Surrogate-model predictions

SnO2 (110) covered by Li (110) by estimated r²SCAN+rVV10 (remark: this method failed a lab check: a work of adhesion's change between two substrates) => interface separation energy 2.66 J m-2
ZrTe5 (010) on an AlTi4N3 (0001) substrate by estimated r²SCAN+rVV10 => work of separation per unit area 2.17 J m-2